Machine-learning estimates for known or invented materials.

| formula | space group | system | functional | remark | result |
|---|---|---|---|---|---|
| Zr | #191 | isolated Al solute atom | ML-DFT-r2SCAN | - | impurity solution energy relative to its pure element -0.8 eV |
| Sc₂AsS | #166 | (101̄4) surface plane | ML-DFT-r2SCAN | - | surface formation energy 0.6 J/m2 |
| CrCsF₄ | #2 | - | ML-r2SCAN+U | - | conduction-band effective mass 4 mₑ |
| Fr₂NbO₂F₅ | #1 | - | ML-r2SCAN+rVV10 | - | estimated energy band gap 3.7 eV |
| GaV on a-HfO₂ | - | - | ML-DFT-r2SCAN | a learned potential made the glass; this method failed a lab check | effective work function 4.0 eV |
| rhombohedral Ga₃PO₇(112̄0)/zircon-type HfSiO₄(110) heterojunction | - | - | ML-r2SCAN+rVV10 with HSE06 band edges | - | valence band offset (film relative to the substrate) 0.3 eV |
| junction between InAs and In₀.₆₂₅Al₀.₃₇₅As₀.₆₈₇₅Sb₀.₃₁₂₅, (001) orientation, at the in-plane lattice constant of InP | - | - | ML-HSE06 with spin–orbit coupling | this method failed a lab check | valence band offset (first layer relative to the second layer) -0.2 eV |
| CaCr2Sn4Rh4 | P-3 | - | ML-DFT-r2SCAN | - | electrical resistivity at 300 K 98 μΩ-cm |
| IrCuZn2 | P21/m | (100) surface | an ML model of the study of adsorption in HSE06 (starting from r2SCAN's structures) | - | energy of adsorption of CO from the Heyd–Scuseria–Ernzerhof (HSE06) functional -1.6 eV |
| CuAu-type NbIr(101) on trigonal Ge₂As₂Te₅(0001) | - | - | ML-r2SCAN+rVV10 with HSE06 band edges | this method failed a lab check | barrier height Φ_Bn 0.1 eV |
| Au₃Pd₂Y₃ | #189 | - | ML-DFT-r2SCAN | - | G 34 GPa |
| PtBa₆ | #62 | Pt–Ba antisite pair, charge: 0 | ML-DFT-r2SCAN | - | energy cost of swapping two nearby atoms 2.7 eV |